Machine-learning estimates, not calculations

AgCuS(100) deposited on Sr4As2O(110)
functional: ML-r2SCAN+rVV10
work of separation: 0.9 J/m²

Fm-3m VN(100) on Pm-3m PdCu3(110)
functional: ML-r2SCAN+rVV10
work of separation: 2 J/m²